Q: What does ML-r2SCAN with HSE06's shift give for non-crystalline K0.45Al0.45Ba0.1Ox (remark: a learned potential made the glass; this method failed a lab check)?
A: The estimated E_Tauc is 4.43 eV.

Task: estimate the ML-r2SCAN+rVV10 result for a film of WC(11-20) on BaSe(100) (remark: this method failed a lab check).
Answer: separation work 1.30 J m-2

Q: What does an ML model of the study of adsorption in HSE06+D4 (starting from r2SCAN's structures) give for the (101) surface of Nd3ZnN (Pnma)?
A: The sulfur adsorption energy E_ads at the HSE06-D4 level is -3.68 eV.

Task: estimate the ML-r²SCAN result for NaNd3GeS7 (P6_3) (remark: without LO-TO splitting).
Answer: highest optical phonon frequency at Γ 423 cm^-1